orthorhombic K2Na3LaO4 [Pnnm] was studied in ML-r²SCAN shifted to the HSE06 gap, where its predicted onset–gap separation (E_onset − E_gap) equals 0.331 eV.

monoclinic C4H6O2N2 [P21/c] was studied in ML-r²SCAN+rVV10 shifted to the HSE06 gap, where its predicted onset–gap separation (E_onset − E_gap) equals 0.115 eV.

Within ML-r²SCAN shifted to the HSE06 gap, rhombohedral BaZnCr2O8 [R-3] is found to have a predicted onset–gap separation (E_onset − E_gap) of 0.049 eV.

Within ML-r²SCAN+rVV10 shifted to the HSE06 gap, CePuCl6 [P-6] is found to have a predicted onset–gap separation (E_onset − E_gap) of 0.102 eV.

Within ML-r²SCAN+rVV10 shifted to the HSE06 gap, FrKPbCl4 [P1] is found to have a predicted onset–gap separation (E_onset − E_gap) of 0.059 eV.

Within ML-r²SCAN shifted to the HSE06 gap, triclinic Ca3Hg3Sb4 [P-1] is found to have a predicted onset–gap separation (E_onset − E_gap) of 0.248 eV.

CsK4Rb3Cu4Br16 [P212121] was studied in ML-r²SCAN+rVV10 shifted to the HSE06 gap, where its predicted onset–gap separation (E_onset − E_gap) equals 0.040 eV.

triclinic Li3Sc4AgSn4Te12 [P-1] was studied in ML-r²SCAN+rVV10 shifted to the HSE06 gap, where its predicted onset–gap separation (E_onset − E_gap) equals 0.508 eV.

monoclinic Na2CrCl4 [C2/c] was studied in ML-r²SCAN+U shifted to the HSE06 gap, where its predicted onset–gap separation (E_onset − E_gap) equals 0.113 eV.

Within ML-r²SCAN+rVV10 shifted to the HSE06 gap, triclinic AgC2N2H4S [P-1] is found to have a predicted onset–gap separation (E_onset − E_gap) of 0.182 eV.

Within ML-r²SCAN shifted to the HSE06 gap, orthorhombic KNaLi2(SeO4)2 [P212121] is found to have a predicted onset–gap separation (E_onset − E_gap) of 0.682 eV.

trigonal Gd6CrPb2S14 [P3] was studied in ML-r²SCAN shifted to the HSE06 gap, where its predicted onset–gap separation (E_onset − E_gap) equals 0.088 eV.